Surrogate-model predictions

surrogate r2SCAN+rVV10 run on SnO2 (100) (P42/mnm) with a LiPb (10-11) (R-3m) overlayer (remark: this method failed a lab check: work of separation) finished: ideal work of separation (W_sep) = 1.8 J/m²
surrogate r2SCAN+rVV10 run on I4/mcm Ta2Si(112) on R-3c GaF3(0001) (remark: this method failed a lab check: work of separation) finished: ideal work of separation (W_sep) = 3 J/m²
surrogate r2SCAN+rVV10 run on SrMg (100) (Pm-3m) with a Ta2B (211) (I4/mcm) overlayer finished: ideal work of separation (W_sep) = 2.5 J/m²
surrogate r2SCAN+rVV10 run on K2PtCl4 (001) (P4/mmm) with a Nb3S4 (10-10) (P63/m) overlayer (remark: this method failed a lab check: work of separation) finished: ideal work of separation (W_sep) = 1.3 J/m²
surrogate r2SCAN+rVV10 run on Pnnm InS(010) on I-42d AgGaTe2(110) finished: ideal work of separation (W_sep) = 0.6 J/m²
surrogate r2SCAN+rVV10 run on BaAg2 (011) (Imma) with a MoB (001) (I41/amd) overlayer finished: ideal work of separation (W_sep) = 1.8 J/m²
surrogate r2SCAN+rVV10 run on NaO (10-10) (P-62m) with a MgH2 (110) (P42/mnm) overlayer finished: ideal work of separation (W_sep) = 1.5 J/m²
surrogate r2SCAN+rVV10 run on Be (0001)–zircon-structured HfSiO4 (101) interface (remark: this method failed a lab check: a work of adhesion's change between two substrates) finished: separation work = 1 J/m²
surrogate r2SCAN+rVV10 run on Rb2PtS2 (001) (Immm) with a NbGe2 (10-10) (P6222) overlayer (remark: this method failed a lab check: work of separation) finished: ideal work of separation (W_sep) = 0.5 J/m²
surrogate r2SCAN+rVV10 run on Pnma Ru4Si3(001) on Ibam SiSe2(110) (remark: this method failed a lab check: work of separation) finished: ideal work of separation (W_sep) = 0.8 J/m²
surrogate r2SCAN+rVV10 run on LuVO4 (100) (I41/amd) with a NiTe2 (0001) (P-3m1) overlayer (remark: this method failed a lab check: work of separation) finished: ideal work of separation (W_sep) = 0.4 J/m²
surrogate r2SCAN+rVV10 run on NbAu2 (10-10) (P6/mmm) with a Sb (01-15) (R-3m) overlayer finished: ideal work of separation (W_sep) = 2.5 J/m²
surrogate r2SCAN+rVV10 run on YCu5 (10-10) (P6/mmm) with a TbMg (110) (Pm-3m) overlayer finished: ideal work of separation (W_sep) = 2.4 J/m²
surrogate r2SCAN+rVV10 run on PbTe (100) (Fm-3m) with a Ba4As2O (001) (I4/mmm) overlayer finished: ideal work of separation (W_sep) = 0.7 J/m²
surrogate r2SCAN+rVV10 run on BeS (100) (F-43m) with a Sr3GeO (010) (Pnma) overlayer finished: ideal work of separation (W_sep) = 2.3 J/m²
surrogate r2SCAN+rVV10 run on SrN6 (001) (Fddd) with a ZnTe (100) (F-43m) overlayer finished: ideal work of separation (W_sep) = 0.4 J/m²
surrogate r2SCAN+rVV10 run on WB (001) (I41/amd) with a RuAl (100) (Pm-3m) overlayer finished: ideal work of separation (W_sep) = 5.9 J/m²
surrogate r2SCAN+rVV10 run on P213 PtAl(100) on P-3m1 Ti2O(10-10) finished: ideal work of separation (W_sep) = 3.9 J/m²
surrogate r2SCAN+rVV10 run on Im-3m Li(110) on Pm-3m Ni3Ge(111) finished: ideal work of separation (W_sep) = 2.2 J/m²
surrogate r2SCAN+rVV10 run on P-31c Ti3O(10-10) on P63/mmc BN(0001) (remark: this method failed a lab check: work of separation) finished: ideal work of separation (W_sep) = 0.6 J/m²
surrogate r2SCAN+rVV10 run on GaSb (110) (F-43m) with a MgB2 (0001) (P6/mmm) overlayer (remark: this method failed a lab check: work of separation) finished: ideal work of separation (W_sep) = 1.8 J/m²
surrogate r2SCAN+rVV10 run on SrP (10-10) (P-62m) with an In (001) (I4/mmm) overlayer (remark: this method failed a lab check: work of separation) finished: ideal work of separation (W_sep) = 1.1 J/m²
surrogate r2SCAN+rVV10 run on Cmcm ScGe(111) on P42/mnm GeO2(110) (remark: this method failed a lab check: work of separation) finished: ideal work of separation (W_sep) = 1.3 J/m²
surrogate r2SCAN+rVV10 run on LaCu2 (10-10) (P6/mmm) with a Cu (100) (Fm-3m) overlayer finished: ideal work of separation (W_sep) = 2.9 J/m²